* NaI(110) on monoclinic Al₂O₃(100): ML-r2SCAN+rVV10 with HSE06 band edges valence band offset Ev(NaI) − Ev(Al₂O₃) 1.98 eV